compound  symmetry  theory  result
magnesium scandium fluoride (MgSc$_{2}$F$_{8}$)  No. 12  ML-r²SCAN  elastic constant (C13) 70 GPa
As$_{2}$Cu$_{2}$S$_{5}$  No. 12  ML-r²SCAN+rVV10  mean sound speed 2.28 km/s
Ru2AuB2  Cmmm  ML-r²SCAN  permittivity at 633 nm (ε1) 1.9
LaMg9Rh2  I41/amd  ML-r²SCAN  sunlight absorbed by an opaque piece 32.1 %
C$_{5}$Ge$_{6}$Mo$_{7}$Nb$_{9}$Zr  No. 107  ML-r²SCAN  Curie Weiss temperature 62 K
barium tungsten sulfide (Ba$_{11}$W$_{6}$S$_{26}$)  No. 1  ML-r²SCAN+rVV10  universal anisotropy index 0.48
Ag$_{3}$Ba$_{6}$Fe$_{4}$Sr$_{5}$Zn  No. 123  ML-r²SCAN  predicted band gap with spin-orbit coupling 0.00 eV
AsCd$_{2}$K$_{4}$Sn  No. 38  ML-r²SCAN shifted to the HSE06 gap  birefringence at 589 nm 1.59